Crystal & Symmetry & Functional & Result \\
\hline
MoB₂(101̄1) & #191 & ML-r²SCAN & r2SCAN-calculated hydrogen adsorption energy ΔE_H -0.37 eV \\
ScZnInSn & #47 & ML-r²SCAN & plasma energy ħω_p 6.23 eV \\